crystal & symmetry & method & result \\
\hline
Cs2CoSe2 & Ibam, #72 & ML-r2SCAN+rVV10 and HSE06 & clamped-ion dielectric permittivity ε(∞) 4.11 \\
Ag2CdGeTeS3 & C2/c & ML-HSE06, on the structure from r2SCAN & high-frequency dielectric constant (HSE06) 6.79 \\
Rb5Eu6Y9Hf6Sn4O45 & P-1, #2 & ML-r2SCAN meta-GGA & clamped-ion dielectric permittivity ε(∞) 3.87 \\
SnGeTeS & R3m, #160 & ML-HSE06, on the structure from r2SCAN+rVV10 & high-frequency dielectric constant (HSE06) 17.1 \\
Rb2Tl3InBBr9 & P2_1, #4 & ML-r2SCAN meta-GGA & r2SCAN electronic dielectric constant 3.68 \\
Mg8SnGe3 & P2_12_12_1, #19 & ML-HSE06 hybrid DFT & clamped-ion dielectric permittivity ε(∞) 17.4 \\
ZnOF3 & P41 & ML-HSE06 hybrid DFT & clamped-ion dielectric permittivity ε(∞) 2.70 \\
K2BrCl & R-3m & ML-r2SCAN meta-GGA & r2SCAN electronic dielectric constant 2.35 \\
LiPaO3 & R3c & ML-r2SCAN+U and HSE06 & clamped-ion dielectric permittivity ε(∞) 4.11 \\
Ba2PdTiO6 & C2/m, #12 & ML-HSE06 hybrid DFT & clamped-ion dielectric permittivity ε(∞) 5.66 \\
RaBe3O4 & P-62c, #190 & ML-r2SCANh & clamped-ion dielectric permittivity ε(∞) 3.13 \\
CrPSe2Te2 & C2/m, #12 & ML-HSE06 hybrid DFT & clamped-ion dielectric permittivity ε(∞) 9.5 \\
K3Pb2US6 & C2/m & ML-r2SCAN meta-GGA & r2SCAN electronic dielectric constant 5.77 \\
Na12Sr11Si6Ge2N22 & C2/m, #12 & ML-HSE06 hybrid DFT & clamped-ion dielectric permittivity ε(∞) 4.23 \\
Cs2Ge(NH2)6 & P-3, #147 & ML-r2SCAN and r2SCAN+rVV10 & clamped-ion dielectric permittivity ε(∞) 2.80 \\
BaSr2In2BiF15 & Fmm2 & ML-r2SCAN meta-GGA & clamped-ion dielectric permittivity ε(∞) 2.45 \\